Machine-learning estimates, not calculations

* aluminum(111) on TiAl-terminated Ti3AlN(001): surrogate r2SCAN+rVV10 (remark: this method has passed no lab check, and failed one on pairs that react) W_sep 2.4 J/m^2
* P42/mnm ZnF2(100) on P3221 SiO2(10-10): surrogate r2SCAN+rVV10 W_sep 2.6 J/m^2
* Ta2Se(001) grown on chromium(100): surrogate r2SCAN+rVV10 W_sep 1.2 J/m^2
* Fm-3m TiC(100) on Fddd InOF(011): surrogate r2SCAN+rVV10 (remark: this method failed a lab check: work of separation) W_sep 1.4 J/m^2
* zinc indium telluride (100) grown on zinc aluminum telluride (100): surrogate r2SCAN+rVV10 W_sep 1.2 J/m^2
* cerium(111) on N-terminated tungsten carbide-structured tantalum nitride (10−12): surrogate r2SCAN+rVV10 (remark: this method has passed no lab check, and failed one on pairs that react) W_sep 3.7 J/m^2
* NbGa3(001) grown on lanthanum tantalate (100): surrogate r2SCAN+rVV10 (remark: this method failed a lab check: work of separation) W_sep 1 J/m^2
* ThNi2(0001) grown on indium bismuthide (001): surrogate r2SCAN+rVV10 W_sep 2.4 J/m^2
* Cu2ZnSiTe4(110) grown on lithium zinc phosphide (110): surrogate r2SCAN+rVV10 W_sep 0.8 J/m^2
* cobalt monoboride (001) grown on Zr5Te4(100): surrogate r2SCAN+rVV10 W_sep 1.9 J/m^2
* lead iodide (0001) grown on aluminum nitride (10-10): surrogate r2SCAN+rVV10 W_sep 0.4 J/m^2
* I-42m Cu2ZnGeSe4(001) on R-3c AlF3(01-12): surrogate r2SCAN+rVV10 W_sep 0.2 J/m^2
* gold(100) grown on ruthenium(10-11): surrogate r2SCAN+rVV10 W_sep 3.4 J/m^2
* Pm-3m MgAu(111) on P6322 Ni3N(0001): surrogate r2SCAN+rVV10 W_sep 3 J/m^2
* beryllium(0001) grown on arsenic triselenide (010): surrogate r2SCAN+rVV10 (remark: this method failed a lab check: work of separation) W_sep 0.3 J/m^2
* germanium(100) grown on strontium tungstate (001): surrogate r2SCAN+rVV10 W_sep 0.6 J/m^2